Machine-learning estimates, not calculations

Formula; System; Method; Binding energy evaluated at mid-gap [eV]
monoclinic HfO2; B substituting for Hf and Si substituting for Hf side by side; ML-HSE06; 0.91